Machine-learning estimates for materials that may not exist (not calculations)

According to ML-r2SCAN+rVV10, C10H7CuN7O (P-1, triclinic) has an electron effective mass m* of 23.3 m_e. According to ML-DFT-r2SCAN, the Be3Sn–a-ZrO2 interface (remark: a learned potential made the glass) has a work of separation with slabs frozen at the interface geometry of 2.55 J/m2. At the ML model of a learned potential level, amorphous S-Ga-Sb (31 at.% Ga and 15 at.% Sb, balance S) shows a mass density of 3.82 g/cm3. According to ML-DFT-PBEsol, NO4Sc3 (Cmcm, orthorhombic) has a bulk elastic modulus of 164 GPa. At the ML-DFT-r2SCAN level, the Gd_Pt + Pt_Gd antisite pair in Gd2O6Pt (C2/c, monoclinic) (charge: 0) shows a defect formation energy E_form of a closely spaced antisite pair of 3.19 eV. At the ML model of a dielectric-dependent hybrid with spin–orbit coupling level, the strontium hafnate/calcium stannate heterojunction grown on Ba0.5Pb0.5TiO3(001) (remark: this method failed a lab check) shows a conduction band offset of CaSnO3 with respect to SrHfO3 of -1.82 eV. At the ML-r2SCAN with HSE06 band edges level, V_Cs in BiCs4O12Pa3 (Im-3m, cubic) (in the growth that favours it most) (remark: further charges may be stable) shows a midgap formation energy of 1.36 eV. According to ML-DFT-HSE06, HgZn(SCN)4 (I-4) has an estimated band gap of 3.79 eV.